Estimates for ideal, clean interfaces

Calculations on a monoclinic MoTe2(001)/hexagonal Ti3Se4(10-10) junction with ML-predicted r2SCAN+rVV10 yield an interface separation energy of 0.9 J/m^2.
With ML-predicted r2SCAN+rVV10, we obtain for Pnma ZrGe(001) on I-42d AgAlSe2(101) (remark: this method failed a lab check: work of separation) an interface separation energy of 1.2 J/m^2.
With ML-predicted r2SCAN+rVV10, we obtain for a tetragonal MnGa(001)/cubic ScAuSn(110) junction (remark: this method failed a lab check: work of separation) an interface separation energy of 2.8 J/m^2.
Calculations on a cubic HfN(100)/monoclinic Ni3Sn4(100) junction with ML-predicted r2SCAN+rVV10 yield an interface separation energy of 2.8 J/m^2.
With ML-predicted r2SCAN+rVV10, we obtain for a cubic Li2Te(111)/rhombohedral Ba2NF(0001) junction an interface separation energy of 0.6 J/m^2.
Calculations on a hexagonal LiPd(10-10)/monoclinic Al2Ge2O7(110) junction with ML-predicted r2SCAN+rVV10 (remark: this method failed a lab check: work of separation) yield an interface separation energy of 2 J/m^2.
Calculations on a hexagonal Zr3Al3C5(0001)/trigonal SnSe2(0001) junction with ML-predicted r2SCAN+rVV10 (remark: this method failed a lab check: work of separation) yield an interface separation energy of 1.8 J/m^2.
Calculations on a cubic SrHg(100)/A15 W(100) junction with ML-predicted r2SCAN+rVV10 yield an interface separation energy of 2.5 J/m^2.